Please note that all values here are machine-learned estimates of the indicated method's results, not actual calculations or measurements. Some random noise has been added.

For the best-site segregation energy (interface minus semiconductor interior) for Al at a site normally held by Si sitting between the TiNi2Ga film and the Si(001) surface (remark: an idealized interface), the surrogate r2SCAN value is -1.3 eV.
Q: What is the surrogate r2SCAN bulk-to-interface transfer energy (dopant energy at the best interface site minus that in the semiconductor) for Be on the Si sublattice at the buried interface of amorphous HfTiO4-covered Si(001) (remark: an idealized interface; a learned potential made the glass)? A: about -0.7 eV.
For the Sc interstitial where ScPd3 (relaxed from COD 1523568) meets Si(111) (remark: an idealized interface), the segregation energy (dopant energy at the best interface site minus that inside the semiconductor) expected from surrogate r2SCAN is about -2.6 eV.
For reference, the surrogate r2SCAN interfacial segregation energy for Y3Si5 on SiGe(001) with interstitial B at the interface (remark: an idealized interface) is -3.5 eV.
We report the surrogate r2SCAN dopant segregation energy (positive if the dopant prefers the semiconductor interior to every interface site) for substitutional Te on the Si site at the boundary between Si(001) and a film of amorphous Zr0.7La0.3O1.85 (remark: an idealized interface; a learned potential made the glass) as -0.6 eV.
Estimated best-site segregation energy (interface minus semiconductor interior) for N on the Si sublattice placed at the LaSe-on-Si(111) interface (remark: an idealized interface) (surrogate r2SCAN): -2.2 eV.
Modelling Ti at an interstitial site at the plane of contact between Y5Si3 and Ge(001) (remark: an idealized interface) with surrogate r2SCAN, one finds that the dopant segregation energy is -2.73 eV.
The surrogate r2SCAN minimum segregation energy (interface minus semiconductor interior, at the most favourable site) for N on the Si sublattice at the buried interface of YPb2-covered Si(111) (remark: an idealized interface) is -1.8 eV.
Surrogate r2SCAN predicts the segregation energy per atom (most stable interface position minus a position inside the semiconductor) for Se occupying one Ge site at the Gd5Si3 (relaxed from COD 1533596)/Ge(111) interface (remark: an idealized interface) to be -4.5 eV.
Surrogate r2SCAN puts the segregation energy (minimum dopant energy over interface sites minus its energy within the semiconductor) for In substituting for Si at the plane of contact between V3Ge (relaxed from COD 1538974) and Si(111) (remark: an idealized interface) at -1.3 eV.
Result for Ca on Si(110) with As on a host lattice site at the interface (remark: an idealized interface), surrogate r2SCAN level, segregation energy (minimum dopant energy over interface sites minus its energy within the semiconductor): about -1.33 eV.
Note on the P_Si substitutional defect at the junction of Ta2Co and Si(001) (remark: an idealized interface): interfacial segregation energy with surrogate r2SCAN is about -0.56 eV.
The surrogate r2SCAN value of the segregation energy (dopant energy at the best interface site minus that inside the semiconductor) for ErSi on Ge(001) with Sb at a site normally held by Ge at the interface (remark: an idealized interface) is -1.3 eV.
The segregation energy (minimum dopant energy over interface sites minus its energy within the semiconductor) obtained with surrogate r2SCAN for Mg at a site normally held by Si at an interface site in the Ta5Si3/SiGe(001) stack (remark: an idealized interface) is -1.88 eV.
Surrogate r2SCAN puts the segregation energy (dopant energy at the best interface site minus that inside the semiconductor) for Sb on a host lattice site at the plane of contact between Os (hcp) and Si(111) (remark: an idealized interface) at -0.4 eV.
At the surrogate r2SCAN level, the interfacial segregation energy for Ni2B on Si(111) with the C_Si substitutional defect at the interface (remark: an idealized interface) is -0.64 eV.
